Values estimated by a neural network (not simulated directly)

compound & space group & theory & birefringence Δn at 589 nm \\
\hline
O8 P2 Zn3 & P$\bar{4}$n2 & ML-r2SCAN shifted to the HSE06 gap & 0.0120 \\